Machine-learning estimates, not calculations

At the ML-estimated r²SCAN+rVV10 level, the Ti2C (110) [Fd-3m]/AlInAs2 (112) [P-4m2] [zincblende (110)] interface (remark: this method failed a lab check: work of separation) shows a work of separation of 3.36 J/m2.